These calculated values have been blurred a little, so none is exact.

In the case of the complex formed by a Si-on-Al substitution and a H interstitial defect in θ-Al$_2$O$_3$, the binding energy (positive if they attract) (between neutral defects) from approximate HSE06 hybrid DFT is about 4.02 eV.
In this work, the conduction offset (film less substrate) for cubic Si (110)/pyrochlore Ca$_2$Nb$_2$O$_7$ (110) at the approximate r2SCAN+rVV10 with HSE06 band edges level is about 0.5 eV.
Going by approximate r2SCAN meta-GGA, the segregation energy at the deepest site for the Al host with Ba solute at T = 450 K should be -3.7 eV.
Using approximate r2SCAN+rVV10 with HSE06 band edges, we find that the electron barrier from the lower sheet into the upper for monolayer PtO$_2$ stacked on monolayer In2Se3-tet is -0.2 eV.
In approximate dielectric-dependent hybrid + spin-orbit coupling, the electron barrier from the first layer into the second associated with the K$_{0.5}$Ag$_{0.5}$TaO$_3$/K$_{0.5}$Na$_{0.5}$TaO$_3$ heterojunction on KTaO$_3$(001) (remark: this method failed a lab check: barrier for electrons) is -0.08 eV.
With the approximate r2SCAN+rVV10 with HSE06 band edges functional, the electron barrier from the lower sheet into the upper for HfSe2 on PbI2 works out to about -0.59 eV.
Approximate r2SCAN meta-GGA puts the segregation energy at the deepest site for the Pt host with Ag solute at T = 500 K at -0.32 eV.
System: migration of the Sn$_{Si}$–V$_{Si}$ pair in SiC (#216, 3C, -1 charge state, unpaired electrons: 1) (remark: The final single points moved r2SCAN's barrier by -0.13 eV, so it depends on the k-points, or on which electronic state a run finds; At the lowest form or the saddle a carrier is only weakly bound, and spreads over much of the supercell); functional: approximate HSE06 hybrid DFT; top of the highest hop in which the guest moves: about 3.8 eV.
Within the approximate r2SCAN meta-GGA approximation, the transition level above valence band (-4/-5) for the complex formed by a W-on-Hf substitution and an Y-on-Hf substitution in ordered Hf$_{0.5}$Zr$_{0.5}$O$_2$ (#7, alloy with ordered site occupancy) (remark: some electrons of W_Hf–Y_Hf(-4) may be the host's own; some electrons of W_Hf–Y_Hf(-5) may be the host's own; W_Hf–Y_Hf(-5) may not be converged) takes the value 4.44 eV.
With exchange and correlation described by approximate r2SCAN meta-GGA, the migration barrier (in all three dimensions) for migration of the Zr$_{Ti}$–V$_{Ti}$ pair in TiC (#225, rock-salt) (remark: The C atoms round a vacancy of Ti can bond to each other in many ways, of which a search meets only some) is about 5.4 eV.
Approximate r2SCAN meta-GGA | W migration by the vacancy mechanism in HfO2 (P21/c, monoclinic, on Hf's site, paired with a vacancy of Hf, charge -2) (remark: The r2SCAN search in the smaller supercell gave a path whose top lies 0.2 eV above this path's highest saddle in that same cell) | top of the highest hop in which the guest moves | about 3.38 eV
Estimated segregation energy at the deepest site for Zn in Au at 450 K (approximate r2SCAN meta-GGA): about -0.1 eV.
For substitutional As on Si site 1 of plane 1, with 4 Si nearest neighbors, in sample 4 of an amorphous Y$_{0.33}$Si$_{0.67}$ contact to Si, approximate HSE06 + spin-orbit coupling gives the shift of the electron barrier as about -0.11 eV.
